Surrogate-model predictions

[estimated r2SCAN+rVV10] SnSe(100) (Pnma)/NiF2(100) stack: work of separation = 0.39 J m-2
[estimated r2SCAN+rVV10] I4/mmm MoSi2(110) on Pmmn Cu3Al(100): work of separation = 3.46 J m-2
[estimated r2SCAN+rVV10] YP(100)/TmAu(100) stack: work of separation = 1.84 J m-2
[estimated r2SCAN+rVV10] AuZn(100)/Hf2N2S(0001) stack (remark: this method failed a lab check: work of separation): work of separation = 1.61 J m-2
[estimated r2SCAN+rVV10] Pmn21 Cu2HgSiS4(010) on P-6m2 GaSe(0001): work of separation = 0.28 J m-2
[estimated r2SCAN+rVV10] Fm-3m Pt(111) on I4/mmm Sr2TiO4(001) (remark: this method failed a lab check: work of separation): work of separation = 1.22 J m-2
[estimated r2SCAN+rVV10] Nb4O5(201)/PtTe(0001) stack: work of separation = 1.14 J m-2
[estimated r2SCAN+rVV10] TiGe2(111)/MoB2(10-14) stack: work of separation = 2.46 J m-2
[estimated r2SCAN+rVV10] Be(0001) on Ca-ended CaTiO3(010) (orthorhombic perovskite structure) (remark: this method failed a lab check: a work of adhesion's change between two substrates): work of separation = 1.13 J m-2
[estimated r2SCAN+rVV10] Nb3Te(100)/TaSb2(10-1) stack: work of separation = 2.28 J m-2
[estimated r2SCAN+rVV10] HgPo(100)/Rb2TeCl6(100) stack (remark: this method failed a lab check: work of separation): work of separation = 0.23 J m-2
[estimated r2SCAN+rVV10] HfMo2(100)/Cu3TaS4(110) stack (remark: this method failed a lab check: work of separation): work of separation = 2.55 J m-2
[estimated r2SCAN+rVV10] MnIr(112)/ZrRu(110) stack: work of separation = 4.33 J m-2
[estimated r2SCAN+rVV10] Cmcm CrB(010) on I-42d CdSnAs2(110) (remark: this method failed a lab check: work of separation): work of separation = 2.7 J m-2
[estimated r2SCAN+rVV10] R-3m LiPb(10-11) on I-42m Ag2ZnSnS4(001) (remark: this method failed a lab check: work of separation): work of separation = 1.41 J m-2
[estimated r2SCAN+rVV10] YNi2(110)/MgCu2(100) stack: work of separation = 2.92 J m-2
[estimated r2SCAN+rVV10] MoN(10-10)/Cu2CdGeSe4(001) stack (remark: this method failed a lab check: work of separation): work of separation = 0.93 J m-2
[estimated r2SCAN+rVV10] P63/mmc PtSn(10-10) on P-3m1 CaMg2Bi2(0001) (remark: this method failed a lab check: work of separation): work of separation = 1.45 J m-2
[estimated r2SCAN+rVV10] ErAs(100)/CaZrO3(010) stack (remark: this method failed a lab check: work of separation): work of separation = 1.76 J m-2
[estimated r2SCAN+rVV10] SrAs(10-10)/CsBr(110) stack: work of separation = 0.5 J m-2
[estimated r2SCAN+rVV10] Zr(0001)/KTaO3(110) stack (remark: this method failed a lab check: work of separation): work of separation = 2.4 J m-2
[estimated r2SCAN+rVV10] Fe4N(111)/CdTe(111)B stack (remark: this method failed a lab check: work of separation): work of separation = 1.93 J m-2
[estimated r2SCAN+rVV10] Pb(111) on CoSi(001) (FeSi structure) (remark: this method has passed no lab check, and failed one on pairs that react): work of separation = 1.62 J m-2
[estimated r2SCAN+rVV10] AuSn4(010)/Ca3SnO(100) stack (remark: this method failed a lab check: work of separation): work of separation = 1.03 J m-2